# Output of a DFT surrogate for known or invented materials

[ML-HSE06 hybrid DFT] monoclinic Na8Ca2Hf3Se8S4 (space group C2), (11-1) surface plane, from the bulk band edges: ionisation energy = 5.34 eV
[ML-r2SCAN meta-GGA] amorphous Ti–Nb–Ta–O (13.7 at.% Ti, 12.5 at.% Nb, 4.3 at.% Ta and 69.5 at.% O) (remark: a learned potential made the glass): static dielectric constant ε_0 = 26.2
[ML-r2SCAN meta-GGA] orthorhombic MnSe2O5 (space group Pbcn), (001) surface plane: ionisation energy = 5.15 eV
[ML-r2SCAN meta-GGA] tetragonal LiMnCuSnTe4 (space group I-42m): formation energy per atom = -0.46 eV/atom
[ML-r2SCAN+rVV10 with HSE06 band edges] cadmium (0001)/lithium fluoride (001) (rock salt type) interface: n-SBH = 5.93 eV
[ML-r2SCAN meta-GGA] amorphous SiO2/HfO2 with an oxide layer of 75% Sn and 25% Ca (remark: a learned potential made the glass; this method failed a lab check; the HfO2 is largely crystalline): shift in threshold voltage = -0.253 V
[ML-HSE06 hybrid DFT] Sc3Cd3In4Ru3O20 (space group R-3m): estimated band gap E_g = 1.07 eV
[ML-r2SCAN meta-GGA] KPb2CO7 (space group P-1): CBM effective mass = 1.07 m_e